Estimates from a network trained on simulations for possibly hypothetical materials:

Bi2 La6 N1 O1 (Fm-3m, No. 225) / ML-r²SCAN+rVV10 / B/G 2.08